SrCo$_2$(AsO$_4$)$_2$ (R$\bar{3}$) by ML-r2SCAN+U -> hole effective mass m$_p$* 10.2 m₀
Ca$_2$LaMn$_2$FeO$_9$ (P$\bar{3}$c1) by ML-r2SCAN+U -> hole effective mass m$_p$* 1.46 m₀
NaCu$_2$Cl$_5$ (P2$_1$/c) by ML-r2SCAN+rVV10 -> hole effective mass m$_p$* 9.0 m₀
Se$_{13}$H$_9$Cu$_2$IN$_4$ (P2$_1$/m) by ML-r2SCAN+rVV10 -> hole effective mass m$_p$* 3.7 m₀